Estimated by a model fitted to DFT

When interstitial Sn (Snᵢ) diffusion in wurtzite gallium(III) nitride (net charge 0) is calculated with ML-HSE06, the migration barrier is 1.5 eV. When As-site C next to Ga-site Li (CAs–LiGa) in CuAu-type In₀.₅Ga₀.₅As (ordered alloy) is calculated with estimated HSE06, the complex binding energy (positive = bound) for C(As)⁻ + Li(Ga)⁰ + h⁺ ⇌ (C(As)-Li(Ga))⁰ is 0.33 eV. We ran estimated HSE06 on P on Si's site next to interstitial N in beta-Si3N4 (P63/m) and found that its complex binding energy (positive = bound) for P(Si)⁺ + Nᵢ⁺ ⇌ (P(Si)-Nᵢ)²⁺ is -0.73 eV. We ran surrogate HSE06 on Hf-site Al next to Hf-site Lu (AlHf–LuHf) in monoclinic hafnium dioxide and found that its complex binding energy (positive = bound) for Fermi energy at mid-gap is -0.01 eV.